Compound & Space group & System & Method & Remark & Result \\
\hline
amorphous Nb$_{44}$Sb$_{30}$Te$_{26}$ & - & - & ML-r2SCAN & a learned potential made the glass & static dielectric constant 22 \\
Rh$_{4}$RuPd$_{7}$Al$_{8}$ & C2/m, No. 12 & - & ML-r2SCAN & - & predicted band gap 0.0 eV \\
MnCs$_{2}$TeO$_{6}$ & P$\bar{3}$m1, No. 164 & - & ML-r²SCAN+U & - & bulk modulus 42 GPa \\
SmTaO4 & C2/c & - & ML-r2SCAN & - & static dielectric constant 19 \\
Zn$_{4}$VSc$_{12}$Zr$_{3}$Mg$_{4}$ & P1, No. 1 & - & ML-r2SCAN & - & bulk modulus 64 GPa \\
Ag3VO4 & C2/c & - & ML-r2SCAN & - & static dielectric constant 10 \\
Hg0.625Zn0.375S/MgS on GaAs(110) & - & - & ML-HSE06 + spin-orbit coupling & this method failed a lab check & electron barrier from the first layer into the second 1.7 eV \\
CoCrV$_{6}$ & Pm$\bar{3}$, No. 200 & (111) surface & ML-PBEsol & - & work function 4.0 eV \\